According to ML-DFT-PBEsol, CoNi8 (I4/mmm) has a room-temperature resistivity of 2.10 μΩ cm.
According to ML-DFT (r2SCAN), BaMgAs2 (Fmm2) has a room-temperature resistivity of 77 μΩ cm.